Surrogate-model predictions

crystal; space group; case; theory; remark; result
IGZO; #10; Zn-on-Ga antisite defect next to a Se atom occupying an O lattice site (ZnGa–SeO), an ordered alloy; estimated HSE06 hybrid DFT; shallow levels aren't counted; transition level above valence band (+5/+3) 0.24 eV
corundum (alumina); -; Cr interstitial next to an Y atom occupying an Al lattice site (Cr_i–Y_Al); ML-HSE06 hybrid DFT; shallow levels aren't counted; transition level above valence band (+1/0) 5.19 eV
gallium nitride; -; P atom occupying a Ga lattice site next to a P atom occupying a Ga lattice site (PGa–PGa); ML-HSE06 hybrid DFT; shallow levels aren't counted; transition level above valence band (+2/0) 3.05 eV
cubic Y2O3; Ia-3; Al on Y's site next to Sn on Y's site; ML-HSE06 hybrid DFT; shallow levels aren't counted; transition level above valence band (+2/+1) 0.76 eV